Estimates for ideal, clean interfaces

With ML-r2SCAN+rVV10, we obtain for BaSnF6 (11-20) covered by Bi2O2S (110) an interface separation energy of 0.33 J/m2.

With ML-r2SCAN+rVV10, we obtain for Ca (111) covered by PrH2 (111) an interface separation energy of 1.24 J/m2.

Calculations on I-42m Ag2BaGeS4(001) on Cmcm CaSO4(010) with ML-r2SCAN+rVV10 yield an interface separation energy of 0.56 J/m2.

Calculations on BaMg2As2 (0001) covered by Li2Te (111) with ML-r2SCAN+rVV10 yield an interface separation energy of 1.05 J/m2.